Neural-network predictions for known or invented materials (not simulated directly):

Zr-Cu-Rh compound Zr4CuRh in P4/mmm, no. 123 by ML-r2SCAN → interband ε2 (0.75 eV) 58
Zr-Co-Al compound ZrCo6Al5 in Cmmm, no. 65 by ML-r2SCAN → interband ε2 (0.75 eV) 23.6
Hf-Zr-Ir compound HfZr2Ir3 in P4/mmm, no. 123 by ML-r2SCAN → interband ε2 (0.75 eV) 39.6
La-Ca-Cu-Ga compound LaCaCu2Ga2 in P-3m1, no. 164 by ML-r2SCAN → interband ε2 (0.75 eV) 41.1
Sc-Pd-Cu compound ScPd6Cu in P4/mmm, no. 123 by ML-r2SCAN → interband ε2 (0.75 eV) 50.5
Hf2RuGaC (hafnium ruthenium gallium carbide) in P4/mmm, no. 123 by ML-r2SCAN → interband ε2 (0.75 eV) 20.3
Pd-Pt-Zn-Al compound PdPtZnAl in R3m, no. 160 by ML-r2SCAN → interband ε2 (0.75 eV) 23.0
Ti-Nb-Pd compound Ti5NbPd4 in P4/mmm, no. 123 by ML-r2SCAN → interband ε2 (0.75 eV) 67
Y-Pt-Zn compound Y2Pt3Zn in R-3m, no. 166 by ML-r2SCAN → interband ε2 (0.75 eV) 44.9
Nb2PdO2S4 in C2/m by ML-r2SCAN+rVV10 → interband ε2 (0.75 eV) 3.86
Co-Rh-W compound CoRhW6 in P4/mmm, no. 123 by ML-r2SCAN → interband ε2 (0.75 eV) 57
Ni2CoSe4 (nickel cobalt selenide) in Imma, no. 74 by ML-r2SCAN → interband ε2 (0.75 eV) 34.1
Mn4Zn2Co4B3P3 in Pmna, no. 53 by ML-r2SCAN → interband ε2 (0.75 eV) 38.0
Y-Pt-Sr compound YPtSr2 in P4/mmm, no. 123 by ML-r2SCAN → interband ε2 (0.75 eV) 32.8
Sr4Sc3O (strontium scandium oxide) in Pmm2, no. 25 by ML-r2SCAN → interband ε2 (0.75 eV) 28.7
PrTh3Fe2Si6Ge in P3m1, no. 156 by ML-r2SCAN → interband ε2 (0.75 eV) 40.9
Sr-La-Bi compound SrLa2Bi2 in Cmce, no. 64 by ML-r2SCAN+rVV10 → interband ε2 (0.75 eV) 12.7
Ca-Al-Au-In compound CaAlAuIn in Cmc21, no. 36 by ML-r2SCAN → interband ε2 (0.75 eV) 29.6
La3Ni2Ga3 in Cmcm by ML-r2SCAN → interband ε2 (0.75 eV) 50.8
SrRhBN in P4/nmm, no. 129 by ML-r2SCAN → interband ε2 (0.75 eV) 10.1
CuAg2F (copper silver fluoride) in P4/mmm, no. 123 by ML-r2SCAN → interband ε2 (0.75 eV) 6.2
Ca-Ag compound Ca8Ag in I4/mmm, no. 139 by ML-r2SCAN → interband ε2 (0.75 eV) 31.6
Sr2Pd3CuSi4 (strontium palladium copper silicide) in P-4m2, no. 115 by ML-r2SCAN → interband ε2 (0.75 eV) 45.3
BaTiIn5 in P4/mmm by ML-r2SCAN → interband ε2 (0.75 eV) 48.4
Ca-Pd-Al compound Ca2PdAl3 in R-3m, no. 166 by ML-r2SCAN+rVV10 → interband ε2 (0.75 eV) 44.9
Ni5Sn4Ge2Pt3Rh10 in Pbam, no. 55 by ML-r2SCAN → interband ε2 (0.75 eV) 58
PtAu2Si2Sb2 in C2/m, no. 12 by ML-r2SCAN → interband ε2 (0.75 eV) 31.0
Zn-Cu-Pd-Pt compound Zn5Cu8Pd7Pt2 in P-6m2, no. 187 by ML-r2SCAN → interband ε2 (0.75 eV) 42.0
TaP10 (tantalum phosphide) in Fd-3m, no. 227 by ML-r2SCAN → interband ε2 (0.75 eV) 17.8
Sc-Ag-Pt compound ScAg2Pt3 in P4/mmm, no. 123 by ML-r2SCAN → interband ε2 (0.75 eV) 30.6
Sc-Au-Mo compound ScAu4Mo3 in R-3m, no. 166 by ML-r2SCAN → interband ε2 (0.75 eV) 54
Sc2AuS (scandium gold sulfide) in R-3m, no. 166 by ML-r2SCAN → interband ε2 (0.75 eV) 37.9